{"compound": "KSbO3–LaY0.25Sc0.75O3 heterointerface on a (001) BaTiO3 substrate", "method": "an ML model of a dielectric-dependent hybrid + spin-orbit coupling", "remark": "this method failed a lab check", "electron barrier from the first layer into the second [eV]": 3.95}
{"compound": "Sr0.5Ca0.5Hf0.25Sn0.75O3–BiSc0.75Ga0.25O3 heterointerface on a (001) BiInO3 substrate", "method": "an ML model of a dielectric-dependent hybrid + spin-orbit coupling", "remark": "this method failed a lab check", "electron barrier from the first layer into the second [eV]": -0.43}
{"compound": "La0.5Y0.5Al0.5In0.5O3–SrZrO3 heterointerface on a (001) YGaO3 substrate", "method": "an ML model of a dielectric-dependent hybrid + spin-orbit coupling", "remark": "this method failed a lab check", "electron barrier from the first layer into the second [eV]": -0.88}
{"compound": "β-Al0.25In0.25Ga1.5O3–β-Ga0.5Al1.5O3 heterointerface on a (−201) β-Al0.75In0.25GaO3 substrate", "method": "an ML model of a dielectric-dependent hybrid + spin-orbit coupling", "remark": "this method failed a lab check", "electron barrier from the first layer into the second [eV]": 1.06}